Estimates from a network trained on simulations.

We ran ML-r²SCAN+rVV10 with HSE06 band edges on an orthorhombic Nb<sub>2</sub>B<sub>3</sub>(010) contact to monoclinic hafnium oxide (11-1) (remark: this method failed a lab check) and found that its E<sub>c</sub> − E<sub>F</sub> at the interface is 1.6 eV.
We ran ML-r²SCAN+rVV10 with HSE06 band edges on Pnma HfSi(210) on P63mc AlN(10-10) (remark: this method failed a lab check) and found that its E<sub>c</sub> − E<sub>F</sub> at the interface is 2.6 eV.
When a cubic copper(111) contact to orthorhombic zirconia(110), coincidence cell 2 is calculated with ML-r²SCAN+rVV10 with HSE06 band edges (remark: this method failed a lab check), the E<sub>c</sub> − E<sub>F</sub> at the interface is 2.0 eV.
We ran ML-r²SCAN+rVV10 with HSE06 band edges on a hexagonal dysprosium(10-10) contact to cubic lithium antimonide (111) (remark: this method failed a lab check; 4f levels left out) and found that its E<sub>c</sub> − E<sub>F</sub> at the interface is 0.2 eV.
We ran ML-r²SCAN+rVV10 with HSE06 band edges on Fm-3m NiSi2(111) on P63/mmc WSe2(0001), fit 2 (remark: this method failed a lab check) and found that its E<sub>c</sub> − E<sub>F</sub> at the interface is 0.7 eV.
When a hexagonal tantalum diboride (0001) contact to orthorhombic neodymium orthoborate (101), coincidence cell 3 is calculated with ML-r²SCAN+rVV10 with HSE06 band edges (remark: this method failed a lab check; 4f levels left out), the E<sub>c</sub> − E<sub>F</sub> at the interface is 2.5 eV.
When a hexagonal trititanium aluminide (0001) contact to orthorhombic zinc silicon nitride (120) is calculated with ML-r²SCAN+rVV10 with HSE06 band edges (remark: this method failed a lab check), the E<sub>c</sub> − E<sub>F</sub> at the interface is 1.8 eV.
We ran ML-r²SCAN+rVV10 with HSE06 band edges on Fm-3m Al(100) on F-43m TaRuSb(110) (remark: this method failed a lab check) and found that its E<sub>c</sub> − E<sub>F</sub> at the interface is 0.4 eV.
When a cubic thorium mononitride (100) contact to monoclinic lithium orthotantalate (001) is calculated with ML-r²SCAN+rVV10 with HSE06 band edges (remark: this method failed a lab check), the E<sub>c</sub> − E<sub>F</sub> at the interface is 1.1 eV.
We ran ML-r²SCAN+rVV10 with HSE06 band edges on Pm-3m Cu3Au(100) on Pmna PdP2O6(010) (remark: this method failed a lab check) and found that its E<sub>c</sub> − E<sub>F</sub> at the interface is 2.0 eV.
When a cubic silver(111) contact to rhombohedral KNdTe<sub>2</sub>(0001), coincidence cell 2 is calculated with ML-r²SCAN+rVV10 with HSE06 band edges (remark: this method failed a lab check; 4f levels left out), the E<sub>c</sub> − E<sub>F</sub> at the interface is 1.8 eV.
When a cubic tantalum(110) contact to tetragonal CdZnTe<sub>2</sub>(100) [zincblende (110)] is calculated with ML-r²SCAN+rVV10 with HSE06 band edges (remark: this method failed a lab check), the E<sub>c</sub> − E<sub>F</sub> at the interface is 0.2 eV.
We ran ML-r²SCAN+rVV10 with HSE06 band edges on a hexagonal titanium silicon carbide (0001) contact to orthorhombic osmium diphosphide (010) (remark: this method failed a lab check) and found that its E<sub>c</sub> − E<sub>F</sub> at the interface is 0.1 eV.
When an orthorhombic dinickel germanide (100) contact to trigonal magnesium antimonide (0001) is calculated with ML-r²SCAN+rVV10 with HSE06 band edges (remark: this method failed a lab check), the E<sub>c</sub> − E<sub>F</sub> at the interface is 0.3 eV.
We ran ML-r²SCAN+rVV10 with HSE06 band edges on a cubic zirconium nitride (100) contact to tetragonal bismuth oxytelluride (103) (remark: this method failed a lab check) and found that its E<sub>c</sub> − E<sub>F</sub> at the interface is -0.6 eV.
We ran ML-r²SCAN+rVV10 with HSE06 band edges on Fm-3m Pt(110) on Fm-3m MgO(100) (remark: this method failed a lab check) and found that its E<sub>c</sub> − E<sub>F</sub> at the interface is 3.8 eV.